Estimates for ideal, clean interfaces

At the ML-predicted r2SCAN+rVV10 level, HfSi2(001)/MoP(10-11) shows an interface separation energy of 3.33 J/m².